Surrogate-model predictions

According to surrogate HSE06 hybrid DFT, the Mn-Cu pair (Mn_{Ga}–Cuᵢ) in wurtzite gallium mononitride [P6₃mc] (remark: shallow levels aren't counted) has a triple donor level (+3/+2) below Ec of 3.14 eV.
At the surrogate HSE06 hybrid DFT level, the complex formed by a magnesium-on-cerium substitution and a germanium-on-cerium substitution in fluorite CeO2 (remark: shallow levels aren't counted) shows a transition level (-2/-4) above Ev of 3.28 eV.
According to ML-estimated HSE06 hybrid DFT, the I-Si pair (I_{O}–Si_{Al}) in theta-aluminum(III) oxide [C2/m] has an association energy for (I_{O}-Si_{Al}) (q = +2) from I_{O} (q = +1) + Si_{Al} (q = +1) (positive if bound) of -0.43 eV.
At the ML-HSE06 hybrid DFT level, the Nb-Ti pair (Nb_{Zr}–Ti_{Zr}) in monoclinic zirconium(IV) oxide shows an association energy for (Nb_{Zr}-Ti_{Zr}) (q = +2) from Nb_{Zr} (q = +1) + Ti_{Zr} (q = +1) (positive if bound) of -0.07 eV.
According to surrogate HSE06 hybrid DFT, the P-Ti pair (P_{Zr}–Ti_{Zr}) in ordered Hf₀.₅Zr₀.₅O₂ [Pc] (compositionally ordered alloy) has an association energy for (P_{Zr}-Ti_{Zr}) (q = -4) from P_{Zr} (q = -3) + Ti_{Zr} (q = -1) (positive if bound) of -0.02 eV.
At the surrogate HSE06 hybrid DFT level, the F-Li pair (F_{O}–Liᵢ) in wurtzite zinc monoxide shows an association energy for n-type limit, EF = Ec (positive if bound) of -0.54 eV.
At the surrogate HSE06 hybrid DFT level, the Mg-Ta pair (Mg_{Mo}–Ta_{Mo}) in 2H-moly disulfide shows an association energy for (Mg_{Mo}-Ta_{Mo}) (q = -1) from Mg_{Mo} (q = 0) + Ta_{Mo} (q = -1) (positive if bound) of 0.25 eV.
At the ML-HSE06 hybrid DFT level, the Al-B pair (Al_{Si}–B_{Hf}) in hafnium(IV) silicate (HfSiO₄) [I4₁/amd] shows an association energy for (Al_{Si}-B_{Hf}) (q = 0) from Al_{Si} (q = 0) + B_{Hf} (q = 0) (positive if bound) of 1.4 eV.
At the ML-estimated r2SCAN meta-GGA level, Niᵢ migration in zincblende zinc monoselenide (q = +2) shows a migration barrier of 0.53 eV.
At the ML-predicted HSE06 hybrid DFT level, the Cl-vacancy pair (Cl_{N}–V_{N}) in wurtzite aluminium nitride (remark: shallow levels aren't counted) shows a double acceptor level (-1/-2) above Ev of 5.6 eV.
According to estimated HSE06 hybrid DFT, the Zr-vacancy pair (Zr_{In}–V_{Ga}) in indium gallium zinc oxide (InGaZnO₄) [P2/m] (compositionally ordered alloy) (remark: shallow levels aren't counted) has a double acceptor level (-1/-2) above Ev of 1.37 eV.
At the estimated HSE06 hybrid DFT level, the N-Be pair (N_{O}–Beᵢ) in monoclinic hafnium(IV) oxide shows an association energy for (N_{O}-Beᵢ) (q = -1) from N_{O} (q = -1) + Beᵢ (q = 0) (positive if bound) of 0.27 eV.
According to estimated HSE06 hybrid DFT, Ga on O's site next to P on Be's site in wurtzite BeO [P63mc] has an association energy for p-type limit, EF = Ev (positive if bound) of -4.53 eV.
At the surrogate HSE06 hybrid DFT level, the Cl-Li pair (Cl_{Si}–Liᵢ) in 4H-carborundum shows an association energy for (Cl_{Si}-Liᵢ) (q = -1) from Cl_{Si} (q = -2) + Liᵢ (q = +1) (positive if bound) of 2.48 eV.
At the ML-HSE06 hybrid DFT level, Sn migration by the interstitial mechanism in ZnTe [F-43m] (zinc-blende, charge +4) shows a migration barrier of 1.58 eV.
At the ML-predicted HSE06 hybrid DFT level, the C-Cl pair (C_{O}–Clᵢ) in C-type yttrium sesquioxide (remark: shallow levels aren't counted) shows an acceptor level (0/-1) above Ev of 3.7 eV.